Predictions of a model fitted to DFT for materials that may not exist (not simulated directly)

Crystal  Method  Remark  Schottky barrier height for electrons [eV]
P6/mmm TiB2(10-11) on P312 SrGeTeO6(11-20)  ML-r2SCAN+rVV10 with HSE06 band edges  this method failed a lab check  1.20
ZrAl3(001)/Ba3P4(110) Schottky contact  ML-r2SCAN+rVV10 with HSE06 band edges  this method failed a lab check  0.35